Approximate values from a learned model for real and hypothetical materials.

With ML-r2SCAN, we obtain for PrPtZn in Pnma, No. 62 a bulk modulus B of 99 GPa.